* TiNb3Ni8 in Cm, No. 8: ML-r2SCAN meta-GGA spin polarisation of current 2 %
* K4Cr3SbS8 in P1: ML-r2SCAN meta-GGA volume 23.8 Å³/atom